Surrogate-model predictions

{"formula": "alpha-Al2O3", "sg": "R-3c", "case": "Fe_Al-Fe_i complex", "xc": "ML-HSE06", "stabilization energy of the pair in Fe_Al(0) + Fe_i(+1) → Fe_Al–Fe_i(+1) [eV]": 1.02}
{"formula": "4H-SiC", "case": "nearest-neighbour pair of the Li interstitial and the P-on-Si substitution", "xc": "estimated HSE06", "binding energy (Fermi level at the conduction band's bottom) [eV]": 0.97}
{"formula": "α-quartz SiO2", "case": "complex of substitutional arsenic on the silicon sublattice and tellurium on the oxygen site", "xc": "ML-predicted HSE06", "neutral-state association energy [eV]": 1.45}
{"formula": "wurtzite ZnO", "sg": "P63mc", "case": "interstitial Cu next to interstitial N", "xc": "surrogate HSE06", "energy gain upon Cu_i(+1) + N_i(-1) → Cu_i–N_i(0) [eV]": 1.2}
{"formula": "wurtzite GaN", "case": "nearest-neighbor pair of S in place of one N atom and substitutional Ba on the Ga sublattice", "xc": "ML-HSE06", "binding energy for Ba_Ga(+1) + S_N(+1) → Ba_Ga–S_N(+2) [eV]": -0.06}
{"formula": "beta-Ga2O3", "sg": "C2/m", "case": "P replacing a Ga atom paired with a F_i interstitial", "xc": "ML-HSE06", "binding energy (positive if they attract) (between neutral defects) [eV]": 2.76}
{"formula": "diamond", "case": "Cr on the C sublattice and S occupying one C site on neighbouring sites", "xc": "ML-predicted HSE06", "binding energy (Fermi level at the conduction band's bottom) [eV]": 2.89}
{"formula": "monoclinic hafnia", "case": "pair made of interstitial vanadium and a Se substitutional on O", "xc": "ML-predicted DFT-HSE06", "binding energy E_b for E_F at midgap (positive = bound) [eV]": 0.37}
{"formula": "alpha-SnO", "case": "Si_O substitution paired with Zr in place of one Sn atom", "xc": "surrogate HSE06", "binding energy for all-neutral constituents [eV]": 0.1}
{"formula": "zinc-blende CdTe", "case": "H_i interstitial beside interstitial copper", "xc": "ML-HSE06", "binding energy evaluated at the valence band's top [eV]": -0.19}
{"formula": "Hf0.5Zr0.5O2 in hafnia's polar orthorhombic form, with Hf and Zr in alternate (001) planes", "case": "Mn on Hf's site next to interstitial Li", "xc": "ML-estimated HSE06", "binding energy (positive if they attract) (Mn_Hf(-3) + Li_i(+1) → Mn_Hf–Li_i(-2)) [eV]": 1.23}
{"formula": "monoclinic ZrO2", "case": "C_Zr-Ni_Zr complex", "xc": "ML-estimated HSE06", "pair binding energy for a Fermi level at the conduction band's bottom [eV]": -0.76}
{"formula": "cubic GaAs", "case": "Ti_Ga-H_i pair", "xc": "ML-HSE06", "binding energy at E_F = the valence band's top [eV]": -0.18}
{"formula": "silicon", "case": "complex of a lanthanum atom occupying a silicon site and a tin atom occupying a silicon site", "xc": "ML-predicted HSE06", "binding energy of the complex formed via La_Si(-1) + Sn_Si(0) → La_Si–Sn_Si(-1) [eV]": -0.08}
{"formula": "Ge", "case": "complex of substitutional Bi and substitutional vanadium", "xc": "surrogate HSE06", "binding energy of the complex (Bi_Ge^{•} + vanadium_Ge′ ⇌ (Bi_Ge-vanadium_Ge)^{×}, > 0 is attractive) [eV]": 0.77}
{"formula": "CaF2", "sg": "Fm-3m", "case": "S on F's site next to interstitial Li", "xc": "ML-HSE06", "E_B (neutral) [eV]": 5.53}
{"formula": "bixbyite In2O3", "case": "nearest-neighbor pair of Lu substituting for In and substitutional Li on the In sublattice", "xc": "surrogate HSE06", "Fermi-level-dependent binding energy at mid-gap [eV]": 0.13}
{"formula": "wurtzite AlN", "case": "N monovacancy with the Te-on-N substitution as its nearest neighbour", "xc": "surrogate HSE06", "association energy for Te_N(+1) + v_N(0) → Te_N–v_N(+1) [eV]": 1.22}
{"formula": "zinc-blende GaP", "case": "O_P substitutional defect next to the F-on-P substitution", "xc": "surrogate HSE06", "fixed-charge binding energy for F_P(0) + O_P(+1) → F_P–O_P(+1) [eV]": 0.99}
{"formula": "BN", "sg": "F-43m", "case": "Cu atom at an interstitial site beside O substituting for N", "xc": "ML-HSE06", "association energy for O_N(+1) + Cu_i(+2) → O_N–Cu_i(+3) [eV]": -2.12}
{"formula": "tetragonal rutile SnO2", "case": "nearest-neighbor pair of molybdenum replacing a tin atom and substitutional carbon on the oxygen sublattice", "xc": "ML-HSE06", "pair binding energy at total charge +4 [eV]": -0.8}